* Ba2GaO3 (P-31m), 300 K: ML-r²SCAN isotopically pure lattice thermal conductivity 2.00 W/(m K)